Output of a DFT surrogate for known or invented materials.

Within ML-r2SCAN + spin-orbit coupling, La3Sc9SnSe19 (space group P2_1/m) is found to have a valence-band spin splitting of 0.00 meV. Within ML-r2SCAN + spin-orbit coupling, Na2Ba2CeO5 (space group C2/m) is found to have a valence-band spin splitting of 0.00 meV. C4H10CaN2S5 (space group P-1) was studied in ML-r2SCAN + spin-orbit coupling, where its valence-band spin splitting equals 0.00 meV. Sr2CaO3 (space group Immm) was studied in ML-r2SCAN + spin-orbit coupling, where its valence-band spin splitting equals 0.00 meV. Cs2Pb2Se3 (space group P2_13) was studied in ML-r2SCAN + spin-orbit coupling, where its valence-band spin splitting equals 27.68 meV. LiSc(SO4)2 (space group P-3m1) was studied in ML-r2SCAN + spin-orbit coupling, where its valence-band spin splitting equals 0.00 meV. Within ML-r2SCAN + spin-orbit coupling, SbLi2PSe4 (space group I222) is found to have a valence-band spin splitting of 34.79 meV. Within ML-r2SCAN + spin-orbit coupling, Ca6Sc7O16F (space group I-42d) is found to have a valence-band spin splitting of 0.02 meV. Within ML-r2SCAN + spin-orbit coupling, Tb2CuS4 (space group P2_1/c) is found to have a valence-band spin splitting of 0.00 meV. Ca4P2Se (space group Fd-3m) was studied in ML-r2SCAN + spin-orbit coupling, where its valence-band spin splitting equals 0.00 meV. Ca2TeS (space group R-3m) was studied in ML-r2SCAN + spin-orbit coupling, where its valence-band spin splitting equals 0.00 meV. Ra(OH)Br (space group Pnma) was studied in ML-r2SCAN + spin-orbit coupling, where its valence-band spin splitting equals 0.00 meV.